Calculated results with some random noise added

{"formula": "polar orthorhombic HfO2", "case": "single O interstitial and one Si atom in place of a host Hf atom side by side", "xc": "approximate HSE06", "remark": "some electrons of Si_Hf–O_i(-4) may be the host's own", "complex binding energy with E_F at the conduction band's bottom [eV]": 0.82}